Surrogate-model predictions

## 4H-SiC, S at a site normally held by Si directly beside the Cl_C substitutional defect
surrogate HSE06 results
charge-conserving binding energy for Cl_C(-1) + S_Si(0) → Cl_C–S_Si(-1): 2.12 eV

## HfO2 [Pca21], As on O's site next to Nb on Hf's site
ML-predicted HSE06 results
fixed-charge binding energy for As_O(+1) + Nb_Hf(+1) → As_O–Nb_Hf(+2): 0.53 eV